compound & space group & case & method & ionization energy [eV] \\
\hline
Ta3ScO9 & C2/c, No. 15 & (10-1) surface plane & ML-DFT (r2SCAN) & 7.73 \\